These calculated values have been blurred a little, so none is exact

[approximate HSE06] germanium, nearest-neighbor pair of S at a Ge site and Bi replacing a Ge atom (remark: a level of Bi_Ge–S_Ge(0) may be missing): E_B (neutral) = 1.58 eV